Estimates, from a fitted model

ML-estimated high-frequency permittivity
SrFeBiO$_{4}$: 5.3
MnBi0.18Sb1.82Te4: 30.1
K$_{2}$CuAs$_{2}$O$_{7}$: 2.72
Al$_{0.93}$Ga$_{0.07}$N: 4.21
Na$_{2}$Pr$_{2}$Cr$_{2}$HgSe$_{8}$: 7.6
Ba$_{0.91}$Fe$_{0.09}$O: 4.08
LaNb3Cl3Br15: 4.50
Al16BiH3O27: 3.14
MgSe$_{2}$O$_{7}$: 2.86
Zn$_{7}$BiO$_{12}$: 4.68
Sr$_{2}$Mg$_{2}$Fe$_{12}$O$_{22}$: 4.83
CaCrGeO$_{5}$: 4.01
O6SiTe2: 3.80
Sr$_{3}$CaNb$_{2}$O$_{9}$: 4.18
Sb2Te5: 31.7
Ca$_{6}$Sn$_{8}$Sb$_{6}$Te$_{20}$Se$_{3}$: 19.9
AuLaO$_{4}$Sr: 4.83
GdTaSe$_{4}$: 10.6
Cd$_{0.3}$Bi$_{0.7}$Te: 29.6
LiRe$_{0.95}$Cl$_{0.05}$O$_{4}$: 3.15
Ba$_{2}$Fe$_{12}$Pb$_{2}$O$_{22}$: 5.5
HoMnAsO: 8.2
Ag$_{2}$Se$_{3}$W$_{3}$O$_{16}$: 4.33
La$_{0.92}$Eu$_{0.08}$AlO$_{3}$: 4.36